Pd2Ag8Au (C2/m, monoclinic)
functional: ML-DFT-r2SCAN
width of hyperbolic range: 0.000 eV

MgAl12VRh2 (P-1)
functional: ML-DFT-r2SCAN
width of hyperbolic range: 0.000 eV